YGeTe3 (R-3), Au on Te's site, in the growth that favours it most by ML-r²SCAN+rVV10 with HSE06 band edges (remark: further charges may be stable) -> formation energy with Fermi level at valence band top (charge 0) 1.82 eV
cubic AuPd6Sb (No. 200) by ML-DFT (r2SCAN) -> absorption of a small sphere in water (700 to 1350 nm) 4.06 μm²/μm³